Estimated by a model fitted to DFT

Crystal	Symmetry	System	Method	Remark	Transition level ε(3-/5-) measured down from the CBM [eV]
monoclinic hafnium(IV) oxide	P21/c	nearest-neighbor Mg_Hf–Na_Hf pair	estimated HSE06 hybrid DFT	shallow levels aren't counted	3.23